Learned estimates of DFT results for real and hypothetical materials.

We ran ML-r2SCAN+rVV10 on the ZrSiS/single-layer Bi2Se3 contact and found that its rigid work of separation is 0.3 J/m2. We ran ML-r2SCAN+rVV10 on the TaC(100)/single-layer SnS contact and found that its rigid work of separation is 0.8 J/m2. When monolayer SnSe on NiSi2(111) is calculated with ML-r2SCAN+rVV10, the rigid work of separation is 1.0 J/m2. When the Ta(111)/single-layer PbI2 contact is calculated with ML-r2SCAN+rVV10, the rigid work of separation is 1.0 J/m2.